1. Au(111) (Fm-3m)/CdSe(10-10) (P6₃mc) interface, fit 2: ML-r2SCAN+rVV10 (remark: this method failed a lab check) work of separation 0.91 J/m²
2. HfO₂(001) (P4₂/nmc)/RbHoSe₂(11-20) (R-3m) interface: ML-r2SCAN+rVV10 (remark: this method failed a lab check) work of separation 0.78 J/m²
3. ZrS₂(0001) (P-3m1)/ScS(100) (Fm-3m) interface: ML-r2SCAN+rVV10 (remark: this method failed a lab check) work of separation 1.15 J/m²
4. Zr₂Se(100) (Pnnm)/CuInO₂(01-12) (R-3m) interface: ML-r2SCAN+rVV10 (remark: this method failed a lab check) work of separation 2.06 J/m²
5. In₂Se₃(10-10) (P6₁)/PbSe(100) (Fm-3m) interface: ML-r2SCAN+rVV10 (remark: this method failed a lab check) work of separation 0.43 J/m²
6. NaTmS₂(10-14) (R-3m)/CdS(110) (F-43m) interface, fit 2: ML-r2SCAN+rVV10 (remark: this method failed a lab check) work of separation 0.61 J/m²
7. Ga₂AsP(100) (P-4m2) [zincblende (110)]/GaAs(111)B (F-43m) interface: ML-r2SCAN+rVV10 (remark: this method failed a lab check) work of separation 1.27 J/m²
8. I4/mmm In(101) on P-4m2 HgCdTe2(100) [zincblende (110)]: ML-r2SCAN+rVV10 (remark: this method failed a lab check) work of separation 0.58 J/m²
9. Pnma NiSi(001) on R-3m NiBr2(0001): ML-r2SCAN+rVV10 (remark: this method failed a lab check) work of separation 0.43 J/m²
10. ZrSiSe(001) (P4/nmm)/SiO₂(100) (I-42d) interface, fit 2: ML-r2SCAN+rVV10 (remark: this method failed a lab check) work of separation 0.87 J/m²
11. I4/mmm WSi2(101) on Fm-3m Co2MnAl(110): ML-r2SCAN+rVV10 (remark: this method failed a lab check) work of separation 4.09 J/m²
12. Ta₂O₅(100) (C2/c)/PbF₂(111) (Fm-3m) interface: ML-r2SCAN+rVV10 (remark: this method failed a lab check) work of separation 1.05 J/m²
13. Fm-3m La(100) on I-4 Cu2ZnSnS4(100): ML-r2SCAN+rVV10 (remark: this method failed a lab check) work of separation 3.50 J/m²
14. Nb₃Si(110) (P4₂/n)/Au(111) (Fm-3m) interface: ML-r2SCAN+rVV10 (remark: this method failed a lab check) work of separation 3.66 J/m²
15. AlInN₂(100) (Pmc2₁) [wurtzite (11-20)]/BaGeF₆(10-10) (R-3m) interface: ML-r2SCAN+rVV10 (remark: this method failed a lab check) work of separation 0.80 J/m²
16. Zn₂V₂O₇(110) (C2/m)/TlI(010) (Cmcm) interface: ML-r2SCAN+rVV10 (remark: this method failed a lab check) work of separation 0.34 J/m²
17. Fd-3m MgAl2O4(111) on Pm-3m HfRu(100): ML-r2SCAN+rVV10 (remark: this method failed a lab check) work of separation 3.36 J/m²
18. ZnPtF₆(01-12) (R-3)/InGaAs₂(100) (P-4m2) [zincblende (110)] interface: ML-r2SCAN+rVV10 (remark: this method failed a lab check) work of separation 0.59 J/m²
19. Pr₂O₃(0001) (P-3m1)/BAs(110) (F-43m) interface: ML-r2SCAN+rVV10 (remark: this method failed a lab check) work of separation 1.17 J/m²
20. P-62m Pd2Si(10-10) on P6/mmm TaB2(10-11): ML-r2SCAN+rVV10 (remark: this method failed a lab check) work of separation 2.80 J/m²
21. I4/mmm NbPd3(001) on Pm-3m VIr3(100): ML-r2SCAN+rVV10 (remark: this method failed a lab check) work of separation 6.09 J/m²
22. TmTl(100) (Pm-3m)/SnO₂(110) (P4₂/mnm) interface, fit 2: ML-r2SCAN+rVV10 (remark: this method failed a lab check) work of separation 4.55 J/m²
23. CoSi₂(111) (Fm-3m)/Cu₃NbSe₄(110) (P-43m) interface: ML-r2SCAN+rVV10 (remark: this method failed a lab check) work of separation 0.98 J/m²
24. Fm-3m KI(110) on P6/mmm LaGa2(0001): ML-r2SCAN+rVV10 (remark: this method failed a lab check) work of separation 0.75 J/m²
25. NbP(101) (I4₁md)/ScS(100) (Fm-3m) interface: ML-r2SCAN+rVV10 (remark: this method failed a lab check) work of separation 1.86 J/m²
26. TiW(111) (Fd-3m) [bcc (111)]/TaN(100) (Fm-3m) interface: ML-r2SCAN+rVV10 (remark: this method failed a lab check) work of separation 4.17 J/m²
27. Hf₅Si₃(10-10) (P6₃/mcm)/Pr₂O₃(01-11) (P-3m1) interface: ML-r2SCAN+rVV10 (remark: this method failed a lab check) work of separation 2.08 J/m²
28. Au(111) (Fm-3m)/ZrSi₂(010) (Cmcm) interface: ML-r2SCAN+rVV10 (remark: this method failed a lab check) work of separation 2.90 J/m²
29. I4/mmm TiAl3(101) on P63mc KSnAs(10-10): ML-r2SCAN+rVV10 (remark: this method failed a lab check) work of separation 1.37 J/m²
30. YN(100) (Fm-3m)/ScPdSb(110) (F-43m) interface: ML-r2SCAN+rVV10 (remark: this method failed a lab check) work of separation 1.16 J/m²
31. Fm-3m ThSe(100) on R-3m KLuS2(0001): ML-r2SCAN+rVV10 (remark: this method failed a lab check) work of separation 0.21 J/m²
32. TiO₂(112) (I4₁/amd)/NbN(10-10) (P-6m2) interface: ML-r2SCAN+rVV10 (remark: this method failed a lab check) work of separation 1.14 J/m²